Provenance: each value below was estimated by a machine-learned model emulating the named method, and none was calculated or measured. Some random noise has been added.

What does ML-predicted hybrid DFT (HSE06) give for the pairing energy for neutral pair from neutral constituents (> 0 is attractive) of the H(O)-Zn(Hf) associate in tetragonal HfSiO4 (#141)? 2.42 eV.
The ML-predicted hybrid DFT (HSE06) functional places the binding energy of the added interstitial for the Sn3V complex in silicon-I with an extra Ta atom between lattice sites attached (remark: all defects neutral) at about 2.1 eV.
We consider interstitial Nb next to interstitial W in 2H-WS2 (P63/mmc), for which the ML-predicted hybrid DFT (HSE06) binding energy for neutral pair from neutral constituents (positive = bound) is 1.4 eV.
If ML-predicted hybrid DFT (HSE06) is used for a Ti–S defect pair (TiLa–SO) in hexagonal La2O3 (P-3m1), the resulting binding energy (positive if they attract) (between neutral defects) is 0.42 eV.
ML-predicted DFT (r2SCAN) | the Sc_i defect at the interface of V3Rh (relaxed from COD 1538188) on SiGe (100) (remark: an idealized interface) | segregation energy | -3.6 eV
Our ML-predicted hybrid DFT (HSE06) estimate of the complex binding energy (isolated defects minus complex) for neutral pair from neutral constituents for substitutional selenium adjacent to interstitial boron in diamond-cubic germanium (Fd-3m, no. 227) is about 2.1 eV.
Property: relaxed separation work; system: Ru (0001) on B-terminated ZrB2 (0001) with B at an areal density of 10.3 nm^-2 between them (remark: this method has passed no lab check, and failed one on pairs that react); ML-predicted r²SCAN+rVV10 value: about 4.62 J/m2.
For nickel in an interstitial position adjacent to niobium on the germanium site (Ni_i–Nb_Ge) in zinc-blende Si0.5Ge0.5 (modeled as an ordered alloy), we find the ML-predicted hybrid DFT (HSE06) complex binding energy (neutral defects, energy released on pairing) to be 2.3 eV.
For reference, the ML-predicted DFT (r2SCAN) segregation energy for Hf0.6Mg0.4O1.6 on Si (100) with the Bi_Si substitutional defect at the interface (remark: an idealized interface; a learned potential made the glass) is -0.49 eV.
Entry for the complex formed when a single Ag interstitial joins the vacancy-dopant cluster Sb3V in diamond-cubic Ge: ML-predicted hybrid DFT (HSE06) incremental binding energy (separate cluster and interstitial minus the combined complex, all neutral) = 2.50 eV.
